These calculated values have been blurred a little, so none is exact

According to approximate HSE, a substitutional zinc impurity at the gallium site paired with antisite arsenic on the gallium sublattice in zinc-blende GaAs has an ε(0/-1) − Ev of 1.39 eV.

According to approximate HSE, a carbon self-interstitial paired with a substitutional magnesium impurity at the silicon site in 4H-SiC (P6_3mc, No. 186) (remark: Mg_Si–C_i can rearrange into a lower defect) has an E_bind (> 0 is attractive) for Mg(Si)^{-2} + C(i)^{+1} ⇌ (Mg(Si)-C(i))^{-1} of 1.88 eV.

According to approximate HSE, a substitutional hafnium impurity at the yttrium site paired with a substitutional fluorine impurity at the oxygen site in cubic Y2O3 (Ia-3, No. 206) has an E_bind (> 0 is attractive) for F(O)^{-1} + Hf(Y)^{-1} ⇌ (F(O)-Hf(Y))^{-2} of -0.19 eV.

According to approximate HSE, diffusion of the Fe(Al)-Va(Al) complex in θ-Al2O3 (3- charge state, unpaired electrons: 5) has an Em along [0 1 0] of 2.55 eV.

According to approximate r²SCAN, diffusion of the Sn(Ga)-Va(Ga) complex in zinc-blende GaP (2- charge state) has an energy barrier for three-dimensional migration of 2.64 eV.

According to approximate HSE, interstitial platinum (Pt(i)) diffusion in ordered zinc-blende In0.5Ga0.5As (neutral charge state) has an energy barrier for three-dimensional migration of 0.57 eV.

At the approximate HSE level, a vacancy of C next to interstitial H in C (Fd-3m) shows an E_bind (> 0 is attractive) for Va(C)^{0} + H(i)^{0} ⇌ (Va(C)-H(i))^{0} of 6.6 eV.

At the approximate HSE level, a substitutional zinc impurity at the gallium site paired with a substitutional carbon impurity at the nitrogen site in wurtzite GaN (remark: the host may rearrange around C_N(+3)) shows an E_bind (> 0 is attractive) for C(N)^{+3} + Zn(Ga)^{0} + h⁺ ⇌ (C(N)-Zn(Ga))^{+4} of 3.83 eV.

According to approximate HSE, C on O's site next to Sr on Zr's site in monoclinic ZrO2 (P21/c) has an E_bind (> 0 is attractive) for C(O)^{-2} + Sr(Zr)^{-2} ⇌ (C(O)-Sr(Zr))^{-4} of -1.75 eV.

According to approximate HSE, a vacant lanthanum site paired with a substitutional zirconium impurity at the lanthanum site in hexagonal La2O3 (P-3m1, No. 164) (remark: the host may rearrange around Zr_La–v_La(+1); the host may rearrange around Zr_La–v_La(0)) has an ε(+1/0) − Ev of 0.51 eV.

According to approximate HSE, oxygen in an interstitial position paired with a substitutional boron impurity at the silicon site in beta-Si3N4 (remark: B_Si–O_i can rearrange into a lower defect) has an E_bind (> 0 is attractive) for B(Si)^{-1} + O(i)^{0} ⇌ (B(Si)-O(i))^{-1} of 0.88 eV.

According to approximate HSE, fluorine in an interstitial position paired with a substitutional zinc atom in diamond cubic Si has an E_bind (> 0 is attractive) for EF at midgap of 1.42 eV.